# Machine-learning estimates for possibly hypothetical materials (not simulated directly)

## Be5CN2 (space group I-4m2), (001) surface
ML-DFT (r2SCAN) results
ionisation energy: 3.83 eV

## tetragonal TiCo2Si2 (space group I4/mmm)
ML-PBEsol with spin–orbit coupling results
resistivity ρ at 300 K: 16.9 μΩ·cm

## monoclinic Cs16K8In8Se3O21 (space group C2)
ML-r²SCAN+rVV10 results
m_e*: 0.42 m_0

## Ta3In/Al2O3 stack
ML-DFT (r2SCAN) results
remark: a learned potential made the glass; this method failed a lab check
effective metal work function: 4.02 eV